Estimates for ideal, clean interfaces

According to ML-predicted r2SCAN+rVV10, Pm-3m HoHg(100) on P-31m Ta2N(10-10) has a work of separation of 3.89 J m-2.
At the ML-predicted r2SCAN+rVV10 level, LaPd3(100) [Pm-3m] deposited on Ir(100) [Fm-3m] shows a work of separation of 4.46 J m-2.
According to ML-predicted r2SCAN+rVV10, K2PtS2(001) [Immm] deposited on Ag2BaSnS4(001) [I222] has a work of separation of 0.54 J m-2.
At the ML-predicted r2SCAN+rVV10 level, Ni3Si(100) [Pm-3m] deposited on Cs2SnCl6(100) [Fm-3m] (remark: this method failed a lab check: work of separation) shows a work of separation of 0.44 J m-2.
According to ML-predicted r2SCAN+rVV10, Pm-3m ScAl3(110) on I41/amd Sn(101) has a work of separation of 1.89 J m-2.
At the ML-predicted r2SCAN+rVV10 level, Pm-3m NbIr3(100) on P63/mmc NiSb(10-10) shows a work of separation of 3.06 J m-2.
According to ML-predicted r2SCAN+rVV10, Sc5Si3(0001) [P63/mcm] deposited on La(0001) [P63/mmc] has a work of separation of 2.51 J m-2.
According to ML-predicted r2SCAN+rVV10, K(110) [Im-3m] deposited on LuIr2(111) [Fd-3m] has a work of separation of 1.45 J m-2.
According to ML-predicted r2SCAN+rVV10, I4/mmm Pt2Si(100) on Fm-3m AgBr(100) (remark: this method failed a lab check: work of separation) has a work of separation of 1.22 J m-2.
At the ML-predicted r2SCAN+rVV10 level, Fm-3m NbN(100) on P4/nmm HfSiS(001) shows a work of separation of 1.1 J m-2.
At the ML-predicted r2SCAN+rVV10 level, P4/mmm TiAl(001) on R-3m PtCoO2(11-20) shows a work of separation of 4.94 J m-2.
At the ML-predicted r2SCAN+rVV10 level, Pmmn TaNi3(010) on Im-3m Fe(100) shows a work of separation of 4.56 J m-2.
At the ML-predicted r2SCAN+rVV10 level, CuAu3(111) [Pm-3m] deposited on TaN(10-11) [P-6m2] shows a work of separation of 3.61 J m-2.
At the ML-predicted r2SCAN+rVV10 level, GaS(0001) [P63/mmc] deposited on SrMg2Sb2(0001) [P-3m1] shows a work of separation of 0.3 J m-2.
At the ML-predicted r2SCAN+rVV10 level, BeO(0001)A [P63mc] deposited on Sr3Ti2O7(001) [I4/mmm] shows a work of separation of 1.2 J m-2.
At the ML-predicted r2SCAN+rVV10 level, Nb(100) [Im-3m] deposited on Ta5Si3(211) [I4/mcm] shows a work of separation of 4.45 J m-2.